Properties predicted by machine learning for known or invented materials (not calculations).

compound; functional; interface energy E_int [J m-2]
Zr₃Ir deposited on aluminum nitride (0001); ML-r²SCAN; 1.3
MgIn deposited on indium arsenide (100); ML-r²SCAN; 0.2
ruthenium diboride deposited on indium phosphide (110); ML-r²SCAN; 1.3
Ti₂Ga deposited on AlGaAs₂(001); ML-r²SCAN; 0.4
MoRh₃ deposited on beryllium telluride (110); ML-r²SCAN; 1.0
TiPt₈ deposited on silicon(100); ML-r²SCAN; -1.7
Sc₃In deposited on InGaP₂(001); ML-r²SCAN; -1.8
ZrC on AlGaSb2(001); ML-r²SCAN; 0.8
titanium monosulfide deposited on aluminum arsenide (110); ML-r²SCAN; 1.0
ScSi on AlSb(110); ML-r²SCAN; 0.6
ZrGa2 on AlN(10-10); ML-r²SCAN; 2.1
titanium carbide deposited on gallium nitride (101̄0); ML-r²SCAN; 0.7
tantalum disulfide deposited on diamond(100); ML-r²SCAN; 3.9
vanadium dihydride deposited on SiGe(110); ML-r²SCAN; 1.1
V₃Ir deposited on α-Ga₂O₃(0001); ML-r²SCAN; -0.1
ScNi₂Ga deposited on germanium(110); ML-r²SCAN; 0.1
ZrGe on AlGaAs2(001); ML-r²SCAN; 0.5
rhodium deposited on F-terminated diamond(110); ML-r²SCAN; -2.4
Hf₅Si₃ deposited on β-Ga₂O₃(001); ML-r²SCAN; -2.0
Pd₂Ge deposited on 3C-SiC(100); ML-r²SCAN; 1.4
molybdenum deposited on O-terminated diamond(100); ML-r²SCAN; -2.0
europium disilicide deposited on InGaP₂(001); ML-r²SCAN; -0.4
YRh₂ deposited on aluminum nitride (0001); ML-r²SCAN; 1.6
sodium deposited on aluminum nitride (0001); ML-r²SCAN; 1.8